Q: What does ML-DFT (r2SCAN) give for SrZnOSe [P63mc]?
A: The vibrational contribution to the free energy at 298 K is -14 meV atom⁻¹.

Q: What does ML-r2SCAN+rVV10 give for K3In2SbS3O4 [R3m, no. 160]?
A: The vibrational contribution to the free energy at 298 K is 0 meV atom⁻¹.

Task: estimate the ML-DFT (r2SCAN) result for K6Sn3Sb2As4O18 [P-1].
Answer: vibrational contribution to the free energy at 298 K 13 meV atom⁻¹

Q: What does ML-r2SCAN+U+rVV10 give for MnW2O8 [P-1, no. 2]?
A: The vibrational contribution to the free energy at 298 K is 54 meV atom⁻¹.

Q: What does ML-r2SCAN+U give for CeSiBO5 [P31, no. 144]?
A: The vibrational contribution to the free energy at 298 K is 77 meV atom⁻¹.

Q: What does ML-DFT (r2SCAN) give for Pd3SiP7 [P21/m, no. 11]?
A: The vibrational contribution to the free energy at 298 K is 19 meV atom⁻¹.

Task: estimate the ML-r2SCAN+U result for Sr6MnO8 [Fm-3m, no. 225].
Answer: vibrational contribution to the free energy at 298 K 15 meV atom⁻¹

Q: What does ML-r2SCAN+rVV10 give for Sr6ZrSe8 [Fm-3m, no. 225]?
A: The vibrational contribution to the free energy at 298 K is -42 meV atom⁻¹.

Q: What does ML-DFT (r2SCAN) give for BaRh2P4 [Immm, no. 71]?
A: The vibrational contribution to the free energy at 298 K is 2 meV atom⁻¹.

Task: estimate the ML-DFT (r2SCAN) result for EuGaO3 [Pnma, no. 62].
Answer: vibrational contribution to the free energy at 298 K 30 meV atom⁻¹

Task: estimate the ML-r2SCAN+U result for Ba2SrPuO6 [P21/c, no. 14].
Answer: vibrational contribution to the free energy at 298 K 1 meV atom⁻¹

Q: What does ML-DFT (r2SCAN) give for Tb9Lu3Si2Te6O34 [P63]?
A: The vibrational contribution to the free energy at 298 K is 32 meV atom⁻¹.

Q: What does ML-r2SCAN+U+rVV10 give for Mn(N2H5)2(SO4)2 [P-1, no. 2]?
A: The vibrational contribution to the free energy at 298 K is 178 meV atom⁻¹.

Q: What does ML-DFT (r2SCAN) give for Ba3EuBr4F4 [P4mm, no. 99]?
A: The vibrational contribution to the free energy at 298 K is -41 meV atom⁻¹.

Q: What does ML-DFT (r2SCAN) give for Zr5CuSb3 [P63/mcm, no. 193]?
A: The vibrational contribution to the free energy at 298 K is -27 meV atom⁻¹.

Q: What does ML-DFT (r2SCAN) give for Zr5CN4 [P3]?
A: The vibrational contribution to the free energy at 298 K is 41 meV atom⁻¹.